Learned estimates of DFT results for possibly hypothetical materials.

Formula, Space group, Case, Functional, Remark, Result
tetragonal Be15Bi2MoS19, "I-42m, tetragonal", -, ML-HSE, -, predicted band gap 1.0 eV
Ag(001) bonded to AlN(11−20), -, -, ML-r²SCAN+rVV10 with HSE06 band edges, -, electron barrier 3.0 eV
AuMn on amorphous SiO2, -, -, ML-r²SCAN, a learned potential made the glass; this method failed a lab check, effective work function 4.5 eV
orthorhombic potassium metatitanate, "Cmcm, orthorhombic", Os_Ti center, ML-DD-RSH-CAM, further charges may be stable, transition level above valence band (0/-1) 5.7 eV
"interface of In0.125Al0.875As0.4375P0.5625 with Sn0.09375Ge0.90625, pseudomorphic on In0.25Ga0.75As(110)", -, -, ML-HSE06 + spin-orbit coupling, this method failed a lab check, hole barrier from the first layer into the second -1.3 eV
tetragonal CoAl2Te4, "I-42m, tetragonal", -, ML-r²SCAN+rVV10, -, hole mass 1.1 m_e
monoclinic GaPSe2S2, "P21/c, monoclinic", "As_Se center, at the defect's most favorable μ limit", ML-r²SCAN+rVV10 with HSE06 band edges, further charges may be stable, formation energy with Fermi level in mid gap 1.3 eV
cubic Rh2P(110)/cubic Co2FeAl(100) interface, -, -, ML-r²SCAN+rVV10, this method failed a lab check, work of separation 4.3 J/m²